A machine-learned model estimated all of the following values to approximate the stated functional; they are not calculations or measurements. Some random noise has been added.

Within the ML-DFT (r2SCAN) approximation, the dopant segregation energy for Nb on Si (001) with carbon on the Si sublattice at the interface (remark: an idealized interface) takes the value -0.6 eV.
In this work, the relaxed work of adhesion for the Rh (001)/MgGa2O4 (001) boundary decorated with 13.0 atoms/nm² of sulfur (remark: not checked against measurements) at the ML-DFT (r2SCAN) level is 0.1 J/m^2.
We report the ML-DFT (r2SCAN) film-substrate work of separation (including relaxation, with the impurity remaining on the surface where it is more stable) for the interface between In (101) and Mo2N (100) containing oxygen impurities at 7.4e14 cm⁻² (remark: not checked against measurements) as 1.01 J/m^2.
Based on ML-r2SCAN+rVV10, the work of separation after relaxation for the Hf (0001)/Ta2C (01-11) stack with 6.7e14 carbon atoms per square centimetre between the layers (remark: this method has passed no lab check, and failed one on pairs that react) is estimated at 4.66 J/m^2.
Density functional theory with ML-DFT (r2SCAN) puts the best-site segregation energy (interface minus semiconductor interior) for the PdGa5/Si (001) interface with interstitial chromium (remark: an idealized interface) at -1.25 eV.
The segregation energy (dopant energy at the best interface site minus that inside the semiconductor) obtained with ML-DFT (r2SCAN) for the RhSb/Si (001) heterointerface hosting the hafnium interstitial (remark: an idealized interface) is -2.8 eV.
Result for a Zr–Cu defect pair (Zr_{Ge}–Cu_{Ge}) in diamond-cubic germanium, ML-hybrid DFT (HSE06) level, association energy for neutral defects (positive if bound): about 1.3 eV.
For the Fe (110)/Pt-terminated PtCoO2 (0001) interface with carbon at 0.17 monolayer coverage (remark: this method has passed no lab check, and failed one on pairs that react), the work of separation (relaxed, with the impurity staying on whichever surface gives the lower energy) expected from ML-r2SCAN+rVV10 is about 5.2 J/m^2.
System: titanium at an interstitial site where ZrGe2 meets SiGe (110) (remark: an idealized interface); functional: ML-DFT (r2SCAN); segregation energy (dopant energy at the best interface site minus that inside the semiconductor): -2.11 eV.
Within the ML-hybrid DFT (HSE06) approximation, the pair binding energy (positive = bound) for neutral pair from neutral constituents for a scandium interstitial adjacent to a hafnium dopant on a silicon site in zincblende Si0.5Ge0.5 (ordered alloy) takes the value 1.6 eV.
